Read every value below as a machine-learned estimate of what the stated method would give, not as a calculation or measurement. Some random noise has been added.

We consider the Hᵢ–La(Si) center in Si, for which the ML-estimated HSE06 binding energy of the complex (positive = bound) for neutral defects is 2.6 eV.
Density functional theory with ML-estimated r2SCAN puts the segregation energy (dopant energy at the best interface site minus that inside the semiconductor) for a single S atom replacing Ge at the Ge(110) face beneath a layer of Ni$_{2}$Si (remark: an idealized interface) at -2.4 eV.
ML-estimated HSE06 predicts the cumulative binding energy for a single S2P2V defect in Ge (germanium) (remark: all defects neutral) to be about 7.03 eV.
The value we adopt for the ML-estimated r2SCAN relaxed work of separation (impurity left on the energetically preferred surface) of Ag(111)/B-ended TaB$_{2}$(0001) with F at 10.4 atoms per nm² between film and substrate (remark: not checked against measurements) is 0.26 J/m².
Density functional theory with ML-estimated HSE06 puts the complex binding energy for neutral defects (> 0 is attractive) for the Al<sub>i</sub>-Ni<sub>Cu</sub> associate in cuprite (copper(I) oxide) at 1.6 eV.
For the binding energy (isolated defects minus complex) for neutral defects of Bi on Al's site next to interstitial Al in B3 AlAs, ML-estimated HSE06 yields 0.4 eV.
Note that the ML-estimated r2SCAN work of separation (relaxed, with the impurity staying on whichever surface gives the lower energy) for Rh(001)/LaPO$_{4}$(010) with 7.0 atoms/nm² of S between film and substrate (remark: not checked against measurements) is 0.0 J/m².
Within ML-estimated r2SCAN+rVV10, the work of adhesion (energy per area to part the interface into relaxed surfaces, leaving the impurity where the energy is lower) for the Ni(111)-on-β-gallia-structured Al$_{2}$O$_{3}$(100) interface carrying 1.0e15 Cl atoms per square centimetre (remark: this method failed a lab check: a work of adhesion's change between two substrates) comes to 0.4 J/m².
For the Ru(0001)-on-rutile-structured TiO$_{2}$(110) interface carrying 9.1e14 atoms/cm² of S (remark: not checked against measurements), the work of adhesion (energy per area to part the interface into relaxed surfaces, leaving the impurity where the energy is lower) at the ML-estimated r2SCAN level of theory is about 0.13 J/m².
Estimated pairing energy (neutral defects, > 0 is attractive) for the Fe(Si)–In(Ge) center in zinc-blende Si₀.₅Ge₀.₅ (F4̄3m, ordered alloy structure) (ML-estimated HSE06): 0.3 eV.
The value we adopt for the ML-estimated HSE06 binding energy (positive if they attract) (between neutral defects) of the Ruᵢ–F_P center in zincblende GaP (F-43m) is 1.88 eV.
For an interface holding 2.6 atoms of Cr per square nanometre between K(110) and Ti-ended Ti$_{2}$AlN(0001) (remark: not checked against measurements), we find the ML-estimated r2SCAN work of adhesion (energy per area to part the interface into relaxed surfaces, leaving the impurity where the energy is lower) to be about 0.9 J/m².
The ML-estimated r2SCAN value of the interfacial dopant segregation energy for substitutional B at the interface between ScB$_{2}$ and SiGe(100) (remark: an idealized interface) is about -0.8 eV.
Entry for the H interstitial at the CaBi$_{2}$/SiGe(100) interface (remark: an idealized interface): ML-estimated r2SCAN segregation energy (negative when the best interface site is more stable than a site inside the semiconductor) = -1.3 eV.
Applied to a dopant-vacancy complex of composition Sb2CV in elemental silicon-I, ML-estimated HSE06 gives the total binding energy (fully separated minus clustered, neutral charge states throughout) as 3.9 eV.
